Estimated by a model fitted to DFT

With ML-estimated r2SCAN+rVV10, we obtain for the orthorhombic WTe2(001)/tetragonal Ni2B(110) interface a work of separation of 1.6 J/m². With ML-estimated r2SCAN+rVV10, we obtain for the hexagonal Cd(0001)/orthorhombic perovskite LaCrO3(110) interface (remark: this method failed a lab check: work of separation) a work of separation of 0.8 J/m². Calculations on P63/mmc AlTi4N3(0001) on Pnma HfSi(001) with ML-estimated r2SCAN+rVV10 yield a work of separation of 3.7 J/m². Calculations on I4/mcm TiSb2(112) on C2/c SnNb2O6(100) with ML-estimated r2SCAN+rVV10 (remark: this method failed a lab check: work of separation) yield a work of separation of 1 J/m². Calculations on Pm-3n W(111) on Fm-3m PtSn2(111) with ML-estimated r2SCAN+rVV10 yield a work of separation of 3.2 J/m². Calculations on the cubic TbHg(110)/chalcopyrite AgGaTe2(101) interface with ML-estimated r2SCAN+rVV10 (remark: this method failed a lab check: work of separation) yield a work of separation of 1.6 J/m². With ML-estimated r2SCAN+rVV10, we obtain for P63/mmc Cd(10-11) on P4/nmm ZrSiS(001) a work of separation of 0.7 J/m². With ML-estimated r2SCAN+rVV10, we obtain for the body-centered cubic Na(110)/cubic Sr3SnO(110) interface a work of separation of 0.5 J/m².